Machine-learning estimates, not calculations

{"compound": "Cmcm CaAg(010) on Fm-3m Na2Se(111)", "method": "estimated r2SCAN+rVV10", "remark": "this method failed a lab check: work of separation", "separation work [J/m^2]": 0.57}
{"compound": "Cmcm HfSi2(021) on Pnma MoO3(100)", "method": "estimated r2SCAN+rVV10", "remark": "this method failed a lab check: work of separation", "separation work [J/m^2]": 1.87}
{"compound": "Pt3Si(11-1) [C2/m] on ZrO2(111) [Fm-3m]", "method": "estimated r2SCAN+rVV10", "remark": "this method failed a lab check: work of separation", "separation work [J/m^2]": 1.09}
{"compound": "Fm-3m HoTe(100) on P4/nmm InBi(001)", "method": "estimated r2SCAN+rVV10", "separation work [J/m^2]": 0.69}
{"compound": "TaRu(101) [P4/mmm] on NaCl(100) [Fm-3m]", "method": "estimated r2SCAN+rVV10", "remark": "this method failed a lab check: work of separation", "separation work [J/m^2]": 0.48}
{"compound": "Hf2Si(001) [I4/mcm] on V6Si5(110) [Ibam]", "method": "estimated r2SCAN+rVV10", "separation work [J/m^2]": 4.15}
{"compound": "P63/mmc Ti(10-10) on I4/mmm HfH2(112)", "method": "estimated r2SCAN+rVV10", "separation work [J/m^2]": 3.38}
{"compound": "Ag2BaSnS4(010) [I222] on AlP(111)B [F-43m]", "method": "estimated r2SCAN+rVV10", "separation work [J/m^2]": 1.46}
{"compound": "Ca(001) on Al-terminated 211 MAX-type Nb2AlC(0001)", "method": "estimated r2SCAN+rVV10", "remark": "this method has passed no lab check, and failed one on pairs that react", "ideal work of separation (W_sep) [J/m^2]": 1.77}
{"compound": "Fm-3m LiI(111) on Fdd2 Ag2O3(110)", "method": "estimated r2SCAN+rVV10", "separation work [J/m^2]": 1.44}
{"compound": "Zn(0001) on SiO2(110) (rutile structure)", "method": "estimated r2SCAN+rVV10", "remark": "this method failed a lab check: a work of adhesion's change between two substrates", "ideal work of separation (W_sep) [J/m^2]": 0.54}
{"compound": "SrHg(111) [Pm-3m] on Hf3Al3C5(0001) [P63/mmc]", "method": "estimated r2SCAN+rVV10", "separation work [J/m^2]": 1.9}